* Ba2BiNbO6 in R-3: ML-r²SCAN conduction-band polaron binding energy 146 meV
* CoTiNb2O8 in C2: ML-r²SCAN+U effective hole mass along the crystallographic c axis 6.4 m₀
* LaSi3As5 in P42nm: ML-r²SCAN+rVV10 effective electron mass in the c direction 0.61 m₀
* CaCuF4 in P2/m: ML-r²SCAN+U Poisson coefficient 0.322
* Y5AlSi5 in Cmcm: ML-r²SCAN CIE 1976 lightness 74.4
* Sc2MnS4 in P-1: ML-r²SCAN highest LO phonon frequency at Γ 378 cm-1
* ScZr4Sn5 in P4/mmm: ML-r²SCAN lowest bulk plasmon energy 15.3 eV
* AgIn2Ga in P4/mmm: ML-r²SCAN minimum unscreened plasma energy over polarizations 8.51 eV
* GeBr2 in P212121: ML-r²SCAN+rVV10 and r²SCAN square of the largest thickness-shear coupling factor k 1.5 %
* Sc3Zn4Sn2 in C2/m: ML-r²SCAN B 79 GPa
* YMg4Pd15 in P4/mmm: ML-r²SCAN minimum unscreened plasma energy over polarizations 4.00 eV
* LaPt3 in Pm-3m: ML-r²SCAN rms band velocity at the Fermi level 5.79 ×10⁵ m/s
* Zr2Sc2TiN5 in Immm: ML-r²SCAN CIE 1976 lightness 67.1
* Cs3La3ZrSe8 in R-3m, at 300 K: ML-r²SCAN+rVV10 wavenumber below which vibrational modes carry 90% of the heat current 96 cm-1
* Rb4Y4W7SeO32 in I-42d: ML-r²SCAN Young's modulus of elasticity 89 GPa
* BiRuSe in P21/c, N on Se's site, in the growth that favours it most: ML-r²SCAN with HSE06 band edges (remark: further charges may be stable) E_f(q = -1, E_F = E_VBM) 4.16 eV
* CaAsN2 in P63/mmc: ML-r²SCAN CIE 1976 lightness 47.5
* MgVGe3 in P63/mmc: ML-r²SCAN rms band velocity at the Fermi level 4.10 ×10⁵ m/s
* amorphous Hf88Ti12 oxide: ML-r²SCAN+rVV10 (remark: a learned potential made the glass) mean cation coordination number 6.36
* Re2O3 in Imma: ML-r²SCAN 44 component of the elastic stiffness tensor in Voigt notation 93.1 GPa
* Gd7In3SnMo12O53 in P-1: ML-r²SCAN+SOC valence-band spin splitting 0.00 meV
* AgCu2BaO2(SeO4)2 in P1: ML-r²SCAN shifted to the HSE06 gap coefficient of direct absorption for 589 nm light 12.9 per μm
* Gd7LuO12 in I212121, neutral Gd vacancy, Gd-rich: ML-r²SCAN net moment change 1.49 Bohr magnetons
* VCuAgAl in P4mm: ML-r²SCAN 66 component of the elastic stiffness tensor in Voigt notation 52.3 GPa
* SnP2O6 in R3: ML-r²SCAN+rVV10 and r²SCAN sum of IR intensities 7890 km/mol
* Au6In2P in P-62m: ML-r²SCAN reflectivity for light of wavelength 550 nm 68.8 %
* SrNiIn2 in R-3m: ML-r²SCAN mean interband ε″ (800–2500 nm) 23.1
* Mn5SiSe8 in F-43m: ML-r²SCAN transport spin polarization P_t 100 %
* CaGa4In2 in Cmcm: ML-r²SCAN hyperbolic window width 0.008 eV
* CoHfF6 in R-3, (0001) surface, from the bulk band edges: ML-HSE electron affinity 4.09 eV
* Ti3V8Fe4W9 in Cmmm: ML-r²SCAN imaginary part of the interband dielectric function at 1 eV 49.3
* Li2PtRhO4 in P-1: ML-r²SCAN+U Young's modulus of elasticity 156 GPa